Estimated by a model fitted to DFT

We ran ML-estimated HSE06 on tellurium diffusing interstitially in anatase titanium(IV) oxide (neutral charge state) and found that its migration barrier is 0.97 eV.